crystal & theory & remark & predicted Tauc gap energy E$_T$ [eV] \\
\hline
amorphous Sn61Ga21P18 oxide & ML-r²SCAN with HSE06's shift & a learned potential made the glass; this method failed a lab check & 2.90 \\
melt-quenched amorphous AlHfON (39.5 at.% Al, 4.4 at.% Hf, 32 at.% O and 24.1 at.% N) & ML-r²SCAN with HSE06's shift & a learned potential made the glass; this method failed a lab check & 4.29 \\
melt-quenched amorphous tin aluminum oxide (Sn$_{0.54}$Al$_{0.46}$O$_{1.77}$) & ML-r²SCAN with HSE06's shift & a learned potential made the glass; this method failed a lab check & 3.01 \\
amorphous silicon lanthanum oxide (La/(Si+La) = 0.07) & ML-r²SCAN with HSE06's shift & a learned potential made the glass; this method failed a lab check & 6.85 \\
amorphous Hf62Si32Al6 oxide & ML-r²SCAN with HSE06's shift & a learned potential made the glass; this method failed a lab check & 5.80 \\
amorphous Ti48Hf47Al5 oxide & ML-r²SCAN with HSE06's shift & a learned potential made the glass; this method failed a lab check & 4.19 \\
melt-quenched amorphous niobium aluminum gallium oxide (Nb$_{0.73}$Al$_{0.17}$Ga$_{0.1}$O$_{2.23}$) & ML-r²SCAN with HSE06's shift & a learned potential made the glass; this method failed a lab check & 4.26 \\
amorphous Hf59Se41 oxide & ML-r²SCAN with HSE06's shift & a learned potential made the glass; this method failed a lab check & 4.72 \\